Neural-network predictions for materials that may not exist (not calculations)

With ML-r2SCAN, we obtain for the (170) surface plane of Lu2Nb4Ga3C3 (Cmcm) a surface energy γ of 2.0 J m⁻².
With ML-HSE06, we obtain for cubic BaHfS3 a high-frequency relative permittivity of 7.2.
Calculations on Pr8CdSn7S8O12 (I4/mmm) with ML-r2SCAN (remark: without LO-TO splitting) yield a highest Γ-point phonon frequency of 549 cm-1.
With an ML model of a learned potential, we obtain for glassy (Ga2O3)0.538(MgO)0.246(SrO)0.215 a density of 4.1 g/cc.